Output of a DFT surrogate for materials that may not exist (not first-principles results):

| Compound | Functional | Remark | Effective work function [eV] |
|---|---|---|---|
| crystalline Ni3Ir–a-HfO2 interface | ML-r²SCAN | a learned potential made the glass; this method failed a lab check | 4.76 |
| InTi on amorphous SiO2 | ML-r²SCAN | a learned potential made the glass; this method failed a lab check | 4.13 |
| crystalline Nb3Pd–a-ZrO2 interface | ML-r²SCAN | a learned potential made the glass; this method failed a lab check | 3.77 |
| Ba3Au–a-HfSiO4 interface | ML-r²SCAN | a learned potential made the glass; this method failed a lab check | 3.63 |
| Pd3Tl–a-SiO2 interface | ML-r²SCAN | a learned potential made the glass; this method failed a lab check | 4.36 |
| Ru3Lu–a-SiO2 interface | ML-r²SCAN | a learned potential made the glass; this method failed a lab check | 3.73 |
| Ru3Sb–a-ZrO2 interface | ML-r²SCAN | a learned potential made the glass; this method failed a lab check | 4.52 |
| Be3Hf–a-Al2O3 interface, with 2 interfacial O atoms per nm² | ML-r²SCAN | a learned potential made the glass; this method failed a lab check | 3.71 |
| crystalline RuTi–a-HfSiO4 interface, with 7 interfacial O atoms per nm² | ML-r²SCAN | a learned potential made the glass; this method failed a lab check | 4.49 |
| Ag3Sr on amorphous ZrO2 with 2 O/nm² between them | ML-r²SCAN | a learned potential made the glass; this method failed a lab check | 3.78 |
| FeCd–a-SiO2 interface | ML-r²SCAN | a learned potential made the glass; this method failed a lab check | 3.80 |
| Sc3Hf–a-HfO2 interface | ML-r²SCAN | a learned potential made the glass; this method failed a lab check | 3.37 |
| crystalline Ti3YN4–a-SiO2 interface | ML-r²SCAN | a learned potential made the glass; this method failed a lab check | 3.24 |
| crystalline SiRh on amorphous ZrO2 with 4.5 O/nm² between them | ML-r²SCAN | a learned potential made the glass; this method failed a lab check | 4.26 |
| WNi–a-HfSiO4 interface, with 2 interfacial O atoms per nm² | ML-r²SCAN | a learned potential made the glass; this method failed a lab check | 4.68 |
| BeSi3–a-ZrO2 interface | ML-r²SCAN | a learned potential made the glass; this method failed a lab check | 3.74 |
| Pt3Y–a-SiO2 interface | ML-r²SCAN | a learned potential made the glass; this method failed a lab check | 4.22 |
| crystalline CdTi–a-Al2O3 interface, with 4.5 interfacial O atoms per nm² | ML-r²SCAN | a learned potential made the glass; this method failed a lab check | 3.94 |
| Zr3Tl–a-HfO2 interface | ML-r²SCAN | a learned potential made the glass; this method failed a lab check | 3.53 |
| MoCd–a-HfSiO4 interface | ML-r²SCAN | a learned potential made the glass; this method failed a lab check | 4.03 |
| Pt3Bi–a-ZrO2 interface | ML-r²SCAN | a learned potential made the glass; this method failed a lab check | 4.58 |
| crystalline W3Nb–a-HfO2 interface | ML-r²SCAN | a learned potential made the glass; this method failed a lab check | 3.87 |
| IrW–a-Al2O3 interface, with 4.5 interfacial O atoms per nm² | ML-r²SCAN | a learned potential made the glass; this method failed a lab check | 5.06 |
| crystalline Sc3ZrN4–a-HfO2 interface | ML-r²SCAN | a learned potential made the glass; this method failed a lab check | 3.57 |
| crystalline Nb3YN4–a-HfSiO4 interface | ML-r²SCAN | a learned potential made the glass; this method failed a lab check | 3.89 |
| crystalline NbWC2 on amorphous HfO2 | ML-r²SCAN | a learned potential made the glass; this method failed a lab check | 4.17 |
| crystalline Mo3ZrN4 on amorphous Al2O3 | ML-r²SCAN | a learned potential made the glass; this method failed a lab check | 3.43 |
| crystalline Hf3AlN4–a-Al2O3 interface | ML-r²SCAN | a learned potential made the glass; this method failed a lab check | 4.51 |
| Fe3Ti–a-ZrO2 interface, with 4.5 interfacial O atoms per nm² | ML-r²SCAN | a learned potential made the glass; this method failed a lab check | 4.06 |
| crystalline Mo3TiN4 on amorphous ZrO2 | ML-r²SCAN | a learned potential made the glass; this method failed a lab check | 3.80 |
| Mo3Sn–a-Al2O3 interface | ML-r²SCAN | a learned potential made the glass; this method failed a lab check | 4.22 |
| crystalline W3AlC4–a-HfO2 interface, with 2 interfacial O atoms per nm² | ML-r²SCAN | a learned potential made the glass; this method failed a lab check | 4.65 |